Surrogate-model predictions

Within ML-HSE06 hybrid DFT, the V_Hf–V_Hf pair in hafnium(IV) oxide (Pca2_1) is found to have a binding energy ((V_Hf–V_Hf)′′′′ from V_Hf′′ + V_Hf′′, isolated defects minus complex) of 0.9 eV.